README: all listed values are machine-learned estimates of what the stated method would give and should not be cited as calculations or measurements. Some random noise has been added.

In this work, the binding energy E_b (neutral defects, positive means attraction) for a vacancy of Cd next to Pt on Cd's site in zinc-blende CdTe (F-43m) at the ML-estimated DFT-HSE06 level is 0.7 eV.
According to ML-estimated DFT-HSE06, the neutral-state binding energy for a single tungsten adatom as a nearest neighbour of tellurium on the S sublattice in 1L WS2 equals about 0.03 eV.
Within ML-estimated DFT-HSE06, the binding energy (neutral pair from neutral constituents, isolated defects minus complex) for interstitial Co next to interstitial Ru in C (Fd-3m) comes to about 3.8 eV.
Our ML-estimated DFT-HSE06 estimate of the association energy (isolated defects minus complex) for neutral defects for a Mo–B defect pair (Mo_La–B_i) in rhombohedral AlLaO3 is about 3.8 eV.
In ML-estimated DFT-HSE06, the binding energy (positive if they attract) (between neutral defects) associated with Li on In's site next to P on O's site in bixbyite In2O3 (Ia-3) is 3.3 eV.
Applied to a Te dopant on an O site complexed with a Sn dopant on a Mg site in rock-salt MgO, ML-estimated DFT-HSE06 gives the binding energy (neutral defects, isolated defects minus complex) as -0.12 eV.
When a complex of an adsorbed copper atom and a single sulfur atom replacing Se at nearest-neighbour separation in 1L WSe2 (remark: all defects neutral) is treated with ML-estimated DFT-HSE06, the defect-defect binding energy is 0.7 eV.
Checked the ML-estimated DFT-HSE06 complex binding energy for neutral defects (> 0 is attractive) for the complex formed by iron in an interstitial position and sodium substituting for boron in h-BN (P6$_{3}$/mmc) and got about 7.2 eV.
The ML-estimated DFT-HSE06 prediction for the E$_{bind}$ (> 0 is attractive) for neutral pair from neutral constituents of a vacancy of S next to vanadium on Zn's site in zinc-blende ZnS (F-43m) is about 1.5 eV.
